Estimates, from a fitted model

Yes — the room-temperature ML-estimated band gap of Mg2SnGeP3.6As0.4 is 2.2 electron-volts.
In what follows, the ML-estimated dielectric constant of Ba0.8Pb0.2HfO3 is taken as 48.3.
ML-estimated bulk modulus B of Er0.05Tm1.95ZnS4 is 64 GPa at RT.
In the case of PrAl1.51Si0.49 (space group I41/amd), the room-temperature ML-estimated c-axis lattice constant is 9.32 Å.
We note that Zr3B2 has an ML-estimated hardness of 3700 HV.
"Na0.8Li1.2O","ML-estimated band gap energy","4.61 eV"
ML-estimated hardness (CuAgHgGeTe4): 1.76 GPa
ML-estimated band-gap energy of RbLaMgS3 is 3.62 eV at RT.
In contrast, PrPt1.09Zn0.91 has an ML-estimated Debye temperature of 182 K.
The room-temperature ML-estimated band gap of Fe1.5Ga0.5O3 (R-3c) comes to 2.21 eV.
Caption: Ba3Na2Zn8Sb6P2 unit cell. ML-estimated Debye temperature: 247 kelvin.
Inset: CrAgHg3S5; ML-estimated electron affinity χ = 4.30 eV.